A fitted model's guesses

[ML-HSE06 + spin-orbit coupling] ZnTe0.0625Se0.9375/Ge0.28125Si0.71875 heterojunction, coherently strained to (001)-oriented Ge0.9375Sn0.0625 (remark: this method failed a lab check): valence band lineup (ZnSe0.9375Te0.0625 measured from Si0.71875Ge0.28125) = -0.86 eV